Surrogate-model predictions for real and hypothetical materials (not first-principles results)

formula  space group  system  functional  result
Ca1 Ce1 La1 O6 Sr1  P-1, No. 2  (010) surface, from the bulk band edges  ML-DFT (r2SCAN)  electron affinity 2.89 eV
Ag9 Ba4 Ga2 In1 Sr8  P3, No. 143  -  ML-DFT (r2SCAN)  ρ × λ (best axis) 31.9 ×10⁻¹⁶ Ω m²
Ga1 Nb1 Ni6  P4/mmm, No. 123  -  ML-DFT (r2SCAN)  energy of the lowest-lying plasmon 16.2 eV
Be5 Bi1 Pd2 Te6 Zr1  P-1, No. 2  -  ML-DFT (r2SCAN)  vibrational zero-point energy 39.5 meV per atom